Zr₅N₆ (No. 151) by ML-r2SCAN meta-GGA => estimated VBM–CBM gap 0.0 eV
amorphous Ge71Sn29 oxide by ML-r2SCAN meta-GGA (remark: a learned potential made the glass) => static relative permittivity εr 8